Estimated by a model fitted to DFT

Task: estimate the ML-estimated HSE06 result for P on Si's site next to Zn on Si's site in beta-Si3N4 (P63/m) (remark: shallow levels aren't counted).
Answer: (1−/3−) thermodynamic transition level below the conduction band edge 0.78 eV

Task: estimate the surrogate HSE06 result for a defect pair of Al at the C position and Be at the Si position (Al_C–Be_Si) in 4H-carborundum.
Answer: E_b for Al_C× + Be_Si′ -> (Al_C–Be_Si)′ (positive = bound) 2.22 eV

Task: estimate the ML-estimated HSE06 result for a defect pair of Pd on a lattice site and the Si self-interstitial (Pd_Si–Siᵢ) in elemental silicon.
Answer: E_b for Pd_Si′ + Siᵢ× -> (Pd_Si–Siᵢ)′ (positive = bound) 2.36 eV

Task: estimate the ML-estimated HSE06 result for a defect pair of N at the S position and Zr at the Zn position (N_S–Zr_Zn) in sphalerite (zinc(II) sulfide).
Answer: E_b for N_S′ + Zr_Zn× -> (N_S–Zr_Zn)′ (positive = bound) 0.48 eV

Q: What does ML-HSE06 give for a defect pair of Mg at the Y position and the Y self-interstitial (Mg_Y–Yᵢ) in cubic yttrium(III) oxide (remark: shallow levels aren't counted)?
A: The (2+/1+) thermodynamic transition level above the valence band edge is 4.78 eV.

Q: What does ML-estimated HSE06 give for a defect pair of C at the Al position and Sr at the Al position (C_Al–Sr_Al) in theta-aluminium oxide?
A: The E_b for E_F at midgap (positive = bound) is 1.33 eV.

Task: estimate the ML-HSE06 result for a defect pair of Al at the Ti position and Fe at the Ti position (Al_Ti–Fe_Ti) in tetragonal strontium titanium oxide.
Answer: E_b for Al_Ti′ + Fe_Ti• -> (Al_Ti–Fe_Ti)× (positive = bound) 0.07 eV

Q: What does estimated HSE06 give for a defect pair of Cl at the O position and Te at the O position (Cl_O–Te_O) in cubic indium sesquioxide?
A: The E_b for Cl_O• + Te_O•• -> (Cl_O–Te_O)••• (positive = bound) is -0.26 eV.

Q: What does estimated HSE06 give for a defect pair of Ca at the Ga position and S at the As position (Ca_Ga–S_As) in gallium(III) arsenide?
A: The E_b for neutral defects (positive = bound) is 2.17 eV.

Task: estimate the ML-estimated HSE06 result for a defect pair of Cd at the Zr position and Ta at the Zr position (Cd_Zr–Ta_Zr) in monoclinic zirconium oxide.
Answer: E_b for Cd_Zr′ + Ta_Zr• -> (Cd_Zr–Ta_Zr)× (positive = bound) 0.36 eV

Task: estimate the ML-estimated HSE06 result for As on O's site next to Y on Zn's site in wurtzite ZnO (P63mc).
Answer: E_b for As_O′ + Y_Zn• -> (As_O–Y_Zn)× (positive = bound) 0.55 eV

Task: estimate the ML-estimated HSE06 result for Sb migration by the interstitial mechanism in ZnSe (F-43m) (zinc-blende, charge +2).
Answer: migration barrier 0.87 eV

Q: What does ML-estimated HSE06 give for a defect pair of Be at the Ga position and a Co interstitial (Be_Ga–Coᵢ) in β-gallia (C2/m, No. 12)?
A: The E_b for Be_Ga′ + Coᵢ• -> (Be_Ga–Coᵢ)× (positive = bound) is 1.05 eV.

Task: estimate the surrogate HSE06 result for V_Cd-mediated Hf_Cd diffusion in cadmium(II) telluride (2- charge state).
Answer: migration barrier 1.49 eV

Q: What does surrogate HSE06 give for a defect pair of Be at the Si position and K at the Hf position (Be_Si–K_Hf) in hafnon (hafnium orthosilicate) (remark: shallow levels aren't counted)?
A: The (2+/1+) thermodynamic transition level above the valence band edge is 0.13 eV.

Q: What does ML-predicted HSE06 give for a defect pair of In at the Hf position and a Ni interstitial (In_Hf–Niᵢ) in ferroelectric orthorhombic hafnium dioxide?
A: The E_b for In_Hf′ + Niᵢ•• -> (In_Hf–Niᵢ)• (positive = bound) is 0.67 eV.

Task: estimate the ML-r²SCAN result for Coᵢ diffusion in rutile stannic oxide (P4₂/mnm, No. 136) (neutral charge state).
Answer: migration barrier 0.34 eV

Q: What does estimated HSE06 give for a defect pair of I at the N position and a Cu interstitial (I_N–Cuᵢ) in c-boron nitride?
A: The E_b for I_N× + Cuᵢ′ -> (I_N–Cuᵢ)′ (positive = bound) is 1.38 eV.

Q: What does surrogate HSE06 give for C migration by the interstitial mechanism in GaSb (F-43m) (zinc-blende, charge +2)?
A: The migration barrier is 0.84 eV.

Task: estimate the surrogate HSE06 result for a defect pair of Nb at the Ga position and the N self-interstitial (Nb_Ga–Nᵢ) in gallium(III) nitride (remark: shallow levels aren't counted).
Answer: (0/1−) thermodynamic transition level below the conduction band edge 0.08 eV

Q: What does surrogate HSE06 give for Nᵢ diffusion in bixbyite scandium(III) oxide (Ia-3, No. 206) (1+ charge state)?
A: The migration barrier is 1.74 eV.

Task: estimate the ML-estimated HSE06 result for a defect pair of Al at the Si position and Sc at the Si position (Al_Si–Sc_Si) in alpha-quartz silicon dioxide.
Answer: E_b for E_F at midgap (positive = bound) -1.26 eV

Q: What does estimated HSE06 give for a defect pair of B at the Mg position and the Mg self-interstitial (B_Mg–Mgᵢ) in magnesia (remark: shallow levels aren't counted)?
A: The (2+/1+) thermodynamic transition level below the conduction band edge is 2.26 eV.

Q: What does ML-predicted r²SCAN give for Sr migration by the vacancy mechanism in NiSi (Pnma) (orthorhombic, on Ni's site, paired with a vacancy of Ni)?
A: The migration barrier is 2.65 eV.

Q: What does surrogate HSE06 give for a defect pair of Ti at the Al position and a H interstitial (Ti_Al–Hᵢ) in aluminium nitride (remark: shallow levels aren't counted)?
A: The (0/1−) thermodynamic transition level above the valence band edge is 4.36 eV.

Task: estimate the estimated HSE06 result for a defect pair of Be at the Hf position and Zn at the Hf position (Be_Hf–Zn_Hf) in ordered Hf₀.₅Zr₀.₅O₂ (Pc, No. 7) (ordered arrangement of the alloy atoms) (remark: shallow levels aren't counted).
Answer: (2−/4−) thermodynamic transition level below the conduction band edge 3.65 eV

Task: estimate the ML-predicted HSE06 result for a defect pair of Al at the La position and Zn at the La position (Al_La–Zn_La) in A-lanthanum(III) oxide (remark: shallow levels aren't counted).
Answer: (1−/3−) thermodynamic transition level above the valence band edge 4.8 eV

Task: estimate the surrogate r²SCAN result for Nᵢ diffusion in indium(III) phosphide (1- charge state).
Answer: migration barrier 1.55 eV

Task: estimate the ML-predicted HSE06 result for a defect pair of B at the Ti position and N at the O position (B_Ti–N_O) in anatase titania.
Answer: E_b for E_F at the CBM (positive = bound) 0.19 eV

Task: estimate the ML-estimated HSE06 result for a defect pair of La at the B position and Sr at the B position (La_B–Sr_B) in cubic boron monoarsenide (F-43m, No. 216) (remark: shallow levels aren't counted).
Answer: (0/1−) thermodynamic transition level above the valence band edge 0.99 eV

Task: estimate the estimated HSE06 result for a defect pair of Br at the Ge position and Sb at the Si position (Br_Ge–Sb_Si) in zinc-blende Si₀.₅Ge₀.₅ (ordered arrangement of the alloy atoms) (remark: shallow levels aren't counted).
Answer: (1+/0) thermodynamic transition level above the valence band edge 0.71 eV

Q: What does estimated HSE06 give for Moᵢ diffusion in rutile germanium oxide (P4₂/mnm, No. 136) (1+ charge state)?
A: The migration barrier is 1.43 eV.